AlF6RbSn in Cm; ML-r²SCAN+rVV10; estimated change in band gap per unit volumetric strain: 0.3 eV
SiCH2F3 in P-1; ML-r²SCAN+rVV10; estimated change in band gap per unit volumetric strain: -1.7 eV
HfS5Y2 in Pnma; ML-r2SCAN; estimated change in band gap per unit volumetric strain: 1.4 eV
molybdomenite (lead(II) selenite); ML-r2SCAN; estimated change in band gap per unit volumetric strain: -0.6 eV
C12H8Br2N4Ni in P-3m1; ML-r²SCAN+rVV10; estimated change in band gap per unit volumetric strain: 1.8 eV
CaLa4Zn3Ag4Te12 in P-1; ML-r²SCAN+rVV10; estimated change in band gap per unit volumetric strain: 2.2 eV
C5H12Br3Pt2N in P-1; ML-r²SCAN+rVV10; estimated change in band gap per unit volumetric strain: 1.1 eV
Ru2S6SeTe in P-1; ML-r²SCAN+rVV10; estimated change in band gap per unit volumetric strain: 0.8 eV